# Properties predicted by machine learning (not first-principles results)

Th₄UO₁₀ (space group #166) by ML-r2SCAN+U -> theoretical density 10.0 g/cm^3
SbAuAsS₂ (space group #36) by ML-r2SCAN meta-GGA -> E-modulus 35.0 GPa
La₉Al₆In₃Fe₄Ir₂ (space group #12) by ML-r2SCAN meta-GGA -> interband imaginary permittivity ε″ at 0.75 eV 42.7
La₂Co₂Al (space group #15) by ML-DFT-LDA -> magnetic moment 0.000 μB per atom
Cu₃In₃Mg₂Se (space group #156) by ML-r2SCAN meta-GGA -> total density of states (TDOS) at EF 0.281 per eV per atom
Sr₂Pt₂Bi (space group #15) by ML-r2SCAN+rVV10 -> λ_dip (reflectance) 507 nm
ZnGaCu₃Pd₃ (space group #115) by ML-r2SCAN meta-GGA -> absorptance averaged over the solar spectrum in the opaque limit 30.9 %
Ca₃Mn₄Zn₄As₄Te₅ (space group #115) by ML-r2SCAN+rVV10 -> saturation magnetization 0.000 T